Estimated by a model fitted to DFT

monoclinic HfO2, Ta-on-Hf substitution directly beside the Re-on-Hf substitution
functional: ML-predicted HSE06
reaction energy gain for Re_Hf(+3) + Ta_Hf(+1) → Re_Hf–Ta_Hf(+4): -0.52 eV